Surrogate-model predictions (not simulated directly).

ML-HSE06 + spin-orbit coupling predicts that a Si0.84375Ge0.15625/In0.1875Ga0.8125As heterostructure grown on Si0.03Ge0.97(001) (remark: this method failed a lab check) has a band offset CBM(In0.1875Ga0.8125As) − CBM(Si0.84375Ge0.15625) of 0.4 eV. ML-HSE06 + spin-orbit coupling gives an Al0.5625Ga0.4375As/AlAs heterostructure grown on InP(001) (remark: this method failed a lab check) a band offset CBM(AlAs) − CBM(Al0.5625Ga0.4375As) of -0.1 eV. ML-HSE06 + spin-orbit coupling gives a Si0.0625Ge0.875Sn0.0625/Si0.78125Ge0.21875 heterostructure grown on In0.25Ga0.75As(110) (remark: this method failed a lab check) a band offset CBM(Si0.78125Ge0.21875) − CBM(Si0.0625Ge0.875Sn0.0625) of -0.2 eV. ML-HSE06 + spin-orbit coupling predicts that Zn0.4375Cd0.5625Se/ZnTe on InP(001) (remark: this method failed a lab check) has a band offset CBM(ZnTe) − CBM(Zn0.4375Cd0.5625Se) of 1.3 eV. ML-HSE06 + spin-orbit coupling gives Zn0.625Mg0.375S0.9375Te0.0625/AlAs on GaAs(001) (remark: this method failed a lab check) a band offset CBM(AlAs) − CBM(Zn0.625Mg0.375S0.9375Te0.0625) of 0.0 eV. ML-HSE06 + spin-orbit coupling gives an Al0.0625Ga0.9375As0.5625Sb0.4375/In0.375Al0.1875Ga0.4375As heterostructure grown on InAs(001) (remark: this method failed a lab check) a band offset CBM(In0.375Al0.1875Ga0.4375As) − CBM(Al0.0625Ga0.9375As0.5625Sb0.4375) of -0.2 eV. ML-HSE06 + spin-orbit coupling gives a Zn0.8125Mg0.1875Se/In0.875Ga0.125As0.125P0.875 heterostructure grown on In0.4375Ga0.5625P(001) (remark: this method failed a lab check) a band offset CBM(In0.875Ga0.125As0.125P0.875) − CBM(Zn0.8125Mg0.1875Se) of -0.3 eV. ML-HSE06 + spin-orbit coupling gives MgS0.5625Se0.1875Te0.25/In0.9375Ga0.0625As0.1875P0.8125 on InP(110) (remark: this method failed a lab check) a band offset CBM(In0.9375Ga0.0625As0.1875P0.8125) − CBM(MgS0.5625Se0.1875Te0.25) of -0.9 eV. ML-HSE06 + spin-orbit coupling predicts that In0.4375Ga0.5625Sb/In0.25Al0.75As on InSb(001) (remark: this method failed a lab check) has a band offset CBM(In0.25Al0.75As) − CBM(In0.4375Ga0.5625Sb) of 0.0 eV. ML-HSE06 + spin-orbit coupling gives CdSe/Hg0.25Zn0.75Te on GaSb(001) (remark: this method failed a lab check) a band offset CBM(Hg0.25Zn0.75Te) − CBM(CdSe) of 0.8 eV. ML-HSE06 + spin-orbit coupling gives an In0.8125Al0.1875As/Zn0.125Mg0.875S0.75Te0.25 heterostructure grown on In0.6875Ga0.3125As(001) (remark: this method failed a lab check) a band offset CBM(Zn0.125Mg0.875S0.75Te0.25) − CBM(In0.8125Al0.1875As) of 1.0 eV. ML-HSE06 + spin-orbit coupling gives Ge/Hg0.3125Mg0.6875S0.9375Te0.0625 on Hg0.375Zn0.625Se(001) (remark: this method failed a lab check) a band offset CBM(Hg0.3125Mg0.6875S0.9375Te0.0625) − CBM(Ge) of 0.0 eV. ML-HSE06 + spin-orbit coupling predicts that an Al0.1875In0.8125Sb/In0.125Al0.3125Ga0.5625N heterostructure grown on ZnO(0001) (remark: this method failed a lab check) has a band offset CBM(In0.125Al0.3125Ga0.5625N) − CBM(Al0.1875In0.8125Sb) of 0.4 eV. ML-HSE06 + spin-orbit coupling predicts that an Al0.5625Ga0.4375P0.6875Sb0.3125/Si0.03125Ge0.875Sn0.09375 heterostructure grown on Ge(110) (remark: this method failed a lab check) has a band offset CBM(Si0.03125Ge0.875Sn0.09375) − CBM(Al0.5625Ga0.4375P0.6875Sb0.3125) of -0.2 eV. ML-HSE06 + spin-orbit coupling predicts that Hg0.125Zn0.875Te/Zn0.5625Cd0.25Mg0.1875Te on ZnTe(110) (remark: this method failed a lab check) has a band offset CBM(Zn0.5625Cd0.25Mg0.1875Te) − CBM(Hg0.125Zn0.875Te) of 0.2 eV. ML-HSE06 + spin-orbit coupling gives In0.25Al0.3125Ga0.4375As/In0.8125Ga0.1875P on In0.6875Ga0.3125As(001) (remark: this method failed a lab check) a band offset CBM(In0.8125Ga0.1875P) − CBM(In0.25Al0.3125Ga0.4375As) of 0.0 eV.